ML-r2SCAN+rVV10 with HSE06 band edges predicts that monolayer SnS2 on Au(100) (remark: this method failed a lab check) has an E<sub>c</sub> − E<sub>F</sub> at the interface of 0.18 eV.

ML-r2SCAN+rVV10 gives hexagonal Tm(0001) on an orthorhombic perovskite NdRuO<sub>3</sub>(010) substrate (remark: this method failed a lab check) a work of separation of 5.92 J/m^2.

ML-DFT (r2SCAN) predicts that Si(001) contacted by HfN has an interface energy per unit area of 1.36 J/m^2.

ML-r2SCAN+rVV10 predicts that hexagonal AlB<sub>2</sub>(10-12) on an orthorhombic OsP<sub>2</sub>(010) substrate (remark: this method failed a lab check) has a work of separation of 2.28 J/m^2.

ML-DD-RSH-CAM gives a Ca-site vacancy (V<sub>Ca</sub>) in CaSiSc<sub>2</sub>O<sub>6</sub> [#148] (remark: further charges may be stable) an acceptor ionization energy (0/-1) of 2.20 eV.

ML-r2SCAN+rVV10 gives Rh(111) on a C54-type TiSi<sub>2</sub>(111) substrate (remark: this method failed a lab check) a work of separation of 4.63 J/m^2.

ML-DFT (r2SCAN) predicts that AlP(110) contacted by CrB has an interface energy per unit area of 2.21 J/m^2.

ML-DFT (r2SCAN) predicts that rubidium bismuth sulfide (RbBiS<sub>2</sub>) [#227] has an estimated E<sub>g</sub> of 2.07 eV.

ML-DFT (r2SCAN) predicts that a (11-1)-oriented surface of Hf-Sc-Ir compound Hf<sub>8</sub>Sc<sub>7</sub>Ir<sub>6</sub> [#10] has a workfunction of 3.46 eV.

ML-hybrid DFT (HSE06) predicts that the (100) surface of LaCrOS2 [Pnma] (from the bulk band edges) has an ionization energy of 5.70 eV.

ML-hybrid DFT (HSE06) gives a (100)-oriented surface of tin niobium fluoride (SnNbF<sub>6</sub>) [#64] (from the bulk band edges) an ionization energy of 6.15 eV.

ML-r2SCAN+rVV10 predicts that Zn<sub>2</sub>Tm<sub>2</sub>Rb<sub>2</sub>Se<sub>3</sub>S<sub>3</sub> [#2] (remark: without LO-TO splitting) has a highest phonon wavenumber at q = 0 (without LO–TO splitting) of 319 cm-1.

ML-r2SCAN with HSE06 band edges predicts that β-Ga<sub>2</sub>O<sub>3</sub>(001) contacted by Au<sub>5</sub>Sn (remark: this method failed a lab check) has an E<sub>c</sub> − E<sub>F</sub> at the interface of 1.04 eV.

ML-DFT (r2SCAN) gives a dilute Sn impurity in zirconium [#191] an enthalpy of dissolution of the solute from its elemental form of -1.23 eV.

ML-r2SCAN with HSE06 band edges predicts that O-site N (N<sub>O</sub>) in zinc beryllium oxide (Zn<sub>3</sub>BeO<sub>4</sub>) [#31] (remark: further charges may be stable) has an acceptor ionization energy (0/-1) of 1.86 eV.

ML-r2SCAN+rVV10 with HSE06 band edges gives orthorhombic K<sub>2</sub>PtS<sub>2</sub>(001) covered by hexagonal TaSi<sub>2</sub>(10-10) (remark: this method failed a lab check) an E<sub>c</sub> − E<sub>F</sub> at the interface of 0.39 eV.